Pt15W5Au16 (I-4m2, tetragonal)
functional: ML-r2SCAN+rVV10
ΔEf: -0.07 eV/atom

Ti3MoN5 (Cmc2_1, orthorhombic)
functional: ML-r2SCAN
room-temperature resistivity: 102 uOhm cm

MgAl21NiB7O45 (P1, triclinic)
functional: ML-r2SCAN+U
CBM effective mass: 12.8 mₑ

SrO2(001) with a Si(100) overlayer
functional: ML-r2SCAN+rVV10 with HSE06 band edges
valence-band offset (Si minus SrO2): 1.17 eV

Zr/ZnO(10-10) Schottky junction
functional: ML-r2SCAN with HSE06 band edges
remark: this method failed a lab check
Schottky barrier Φn: -0.13 eV

Ir(001)/4H-type SiC(10−10)
functional: ML-r2SCAN+rVV10 with HSE06 band edges
Schottky barrier Φn: 1.91 eV

YRh2Si2 (P4/nmm), Rh and Si on each other's sites, charge: 0
functional: ML-r2SCAN
energy cost of swapping two nearby atoms: 1.73 eV

W2Mo3Mg (R-3m, rhombohedral)
functional: ML-r2SCAN
G-modulus: 102 GPa

TlAlI4 (P2_1/c, monoclinic), (11-2) facet
functional: ML-r2SCAN+rVV10
specific surface energy: 0.14 J/m²

monolayer BiOCl on TiS2
functional: ML-r2SCAN+rVV10 with HSE06 band edges
remark: this method failed a lab check
Schottky barrier Φn: 1.27 eV

VPd12Cu3 (P4_2/mmc, tetragonal)
functional: ML-r2SCAN
ħω_p: 3.75 eV

ordered Hf0.5Ti0.5O2 (P2/c, monoclinic), Nb(Hf) center
functional: ML-HSE06
remark: further charges may be stable
E(0/−) - E_VBM: 3.97 eV

CaZn3Ti4O12 (Im-3)
functional: ML-r2SCAN+U
bulk modulus B0: 216 GPa

Pnma Sb2Se3(100) on P41212 SiO2(001)
functional: ML-r2SCAN+rVV10 with HSE06 band edges
valence-band offset (Sb2Se3 minus SiO2): 3.40 eV

In0.1875Al0.0625Ga0.75As/MgS0.25Se0.4375Te0.3125 interface, (001) orientation, at the in-plane lattice constant of InP
functional: ML-HSE06 + SOC
remark: this method failed a lab check
valence-band offset (In0.1875Al0.0625Ga0.75As minus MgS0.25Se0.4375Te0.3125): 1.10 eV

Ba3Co2Mo3P14O48 (P2_1/m, monoclinic)
functional: ML-r2SCAN+U
G-modulus: 32.2 GPa